Approximate values from a learned model for possibly hypothetical materials (not simulated directly):

Calculations on an amorphous SiO2–HfO2 dielectric stack incorporating a layer of Ba–La–O with cation fractions of 75% Ba and 25% La with ML-r2SCAN (remark: a learned potential made the glass; this method failed a lab check; the HfO2 is largely crystalline) yield a change in threshold voltage of -1.21 V.
Calculations on amorphous SiO2/HfO2 with an oxide layer of 75% Th and 25% Ca with ML-r2SCAN (remark: a learned potential made the glass; this method failed a lab check; the HfO2 is largely crystalline) yield a change in threshold voltage of -0.54 V.